# A fitted model's guesses for real and hypothetical materials (not calculations)

ML-HSE06 predicts that Al3 Co3 S9 Se1 (space group I4/m) has a predicted band gap of 0.53 eV.

ML-HSE06 predicts that Ba2 O4 U1 (space group Pbam) has a predicted band gap of 1.66 eV.

ML-HSE06 predicts that Hf2 O8 Si1 Th1 (space group I4̄2m) has a predicted band gap of 6.36 eV.

ML-HSE06 gives C₅H₂AgN₅ (space group Pna2₁) a predicted band gap of 3.76 eV.